# Properties predicted by machine learning for real and hypothetical materials (not simulated directly)

Formula & Space group & Case & Method & Remark & Result \\
\hline
YRuGe & Pnma & Ru/Ge site exchange, charge: 0 & ML-r2SCAN & - & defect formation energy E_form of a closely spaced antisite pair 2.05 eV \\
Ti3SbB3O13 (10-14) & R3 & from the bulk band edges & ML-HSE06 & - & ionization energy 9.00 eV \\
foordite (tin niobate) & - & In at the Sn position & ML-HSE06 & further charges may be stable & (+/0) donor level above the valence band 0.98 eV \\
amorphous Al0.8Sr0.2O1.02N0.25/GaAs gate stack & - & - & ML-r2SCAN with hybrid band edges & a learned potential made the glass; this method failed a lab check & electron barrier height 1.87 eV \\
Ba5Y8Zn4O21 & I4/m & - & ML-r2SCAN+rVV10 & - & electron effective mass m* 2.12 mₑ \\
Rh & Fm-3m & dilute Tm solute & ML-r2SCAN & - & solution energy relative to the elemental solute -1.61 eV \\
CaInCF & P4/mmm & - & ML-r2SCAN & - & predicted bandgap energy 0.11 eV \\
ZnTa2O6 & P42/mnm & W on Ta's site & ML-HSE06 & further charges may be stable & acceptor ionization energy (0/-) 3.69 eV \\